## Cr<sub>2</sub>V<sub>4</sub>O<sub>13</sub> (#14)
ML-r²SCAN+U results
hole mass: 16.5 m0

## Na3Cu2AsWS11 (I-43m)
ML-DFT (r2SCAN) results
formation energy from the elements: -0.58 eV atom⁻¹

## α-Ga<sub>2</sub>O<sub>3</sub> (0001) contacted by Ag<sub>3</sub>Sb
ML-r²SCAN with HSE06 band edges results
remark: this method failed a lab check
electron Schottky barrier: 1.86 eV

## Ge<sub>16</sub>Se<sub>14</sub>Si<sub>13</sub>Te<sub>57</sub> glass
ML-r²SCAN+D3 results
remark: a learned potential made the glass
predicted bandgap energy with band tails omitted: 1.12 eV

## Zr<sub>0.38</sub>La<sub>0.29</sub>Ti<sub>0.28</sub>Si<sub>0.05</sub>O<sub>1.855</sub> glass
ML-r²SCAN+rVV10 results
remark: a learned potential made the glass
ΔE<sub>f</sub>: -3.60 eV atom⁻¹

## P63/mmc Nb2GaC(0001) on P6322 CaTa4O11(11-20)
ML-r²SCAN+rVV10 with HSE06 band edges results
remark: this method failed a lab check
electron Schottky barrier: 0.87 eV

## Zr<sub>6</sub>ScIn<sub>4</sub>Se<sub>3</sub>N<sub>11</sub> (#2)
ML-DFT (r2SCAN) results
hole mass: 0.66 m0

## In<sub>2</sub>Te<sub>2</sub>S (#109), sulfur-on-indium antisite defect
ML-r²SCAN+rVV10 with HSE06 band edges results
remark: further charges may be stable
E(+1/0) - E<sub>VBM</sub>: 0.49 eV

## YSc2AuBi2 (P-3m1)
ML-DFT (r2SCAN) results
K<sub>0</sub>: 72 GPa

## amorphous Si80Al20 oxynitride with 34% N
ML-r²SCAN+rVV10 results
remark: a learned potential made the glass
ΔE<sub>f</sub>: -2.26 eV atom⁻¹

## film of Ni<sub>3</sub>Si on HfO<sub>2</sub>
ML-DFT (r2SCAN) results
remark: a learned potential made the glass; this method failed a lab check
eWF: 4.21 eV

## Hf<sub>2</sub>ZrCu<sub>4</sub>In<sub>4</sub> (#71)
ML-DFT (r2SCAN) results
plasma frequency ω<sub>p</sub>: 3.18 eV